Surrogate-model predictions

junction between strontium germanate and lead titanate, (001) orientation, at the in-plane lattice constant of NdGaO3; an ML model of a dielectric-dependent hybrid + SOC (remark: this method failed a lab check); valence band offset of the first layer with respect to the second layer: -1.22 eV
cubic lanthanum tristannide (110) deposited on orthorhombic calcium zirconate (010); ML-r²SCAN+rVV10 with HSE06 band edges (remark: this method failed a lab check); ΦBn: 1.27 eV
KCeHgO3 in Amm2; ML-r2SCAN meta-GGA; formation enthalpy: -2.23 eV/atom
(100)-oriented RhRuO4 surface in I41md; ML-DFT (PBEsol); surface energy: 1.52 J m⁻²